Formula; Method; Remark; φBn [eV]
HfSn/CdTe (001) interface; ML-r²SCAN with HSE06 band edges; this method failed a lab check; 0.33